Estimates for ideal, clean interfaces

surrogate r²SCAN+rVV10 gives the SrTa2O6(001)/GdScO3(100) interface a W_sep of 1.8 J/m².

surrogate r²SCAN+rVV10 predicts that the Hf3Si2(100)/HfN(100) interface has a W_sep of 2.8 J/m².

surrogate r²SCAN+rVV10 gives the InP(110)/Cs2O(0001) interface a W_sep of 0.3 J/m².

surrogate r²SCAN+rVV10 gives Ca(001) on LiTaO3(11−20) (lithium niobate structure) (remark: this method failed a lab check: a work of adhesion's change between two substrates) a W_sep of 1.6 J/m².

surrogate r²SCAN+rVV10 predicts that the V2B3(010)/TaMoN(001) interface has a W_sep of 5 J/m².

surrogate r²SCAN+rVV10 gives the TiRu(111)/Na3P(10-10) interface (remark: this method failed a lab check: work of separation) a W_sep of 1.6 J/m².

surrogate r²SCAN+rVV10 predicts that the t-HfO2(100)/ScNiBi(110) interface has a W_sep of 1.8 J/m².

surrogate r²SCAN+rVV10 predicts that the Os(0001)/PbSe(100) interface (remark: this method failed a lab check: work of separation) has a W_sep of 1.8 J/m².

surrogate r²SCAN+rVV10 gives P41212 Ti5Si4(100) on P-3m1 Pr2O2S(0001) (remark: this method failed a lab check: work of separation) a W_sep of 1.7 J/m².

surrogate r²SCAN+rVV10 gives the HfW2(111)/TaSi2(0001) interface a W_sep of 5.4 J/m².

surrogate r²SCAN+rVV10 predicts that the Nb(110)/Be(0001) interface has a W_sep of 4 J/m².

surrogate r²SCAN+rVV10 gives the ZrB12(111)/Zr3Al3C5(0001) interface a W_sep of 3.2 J/m².

surrogate r²SCAN+rVV10 gives the ZrTe3(001)/Ta3Al2C(110) interface a W_sep of 1.7 J/m².

surrogate r²SCAN+rVV10 gives the ThP(100)/LaOCl(001) interface (remark: this method failed a lab check: work of separation) a W_sep of 1 J/m².

surrogate r²SCAN+rVV10 predicts that the trigonal SiO2(10-11)/XeF2(101) interface has a W_sep of 1.4 J/m².

surrogate r²SCAN+rVV10 gives the TiRe(110)/Ti5Si3(10-11) interface a W_sep of 4.4 J/m².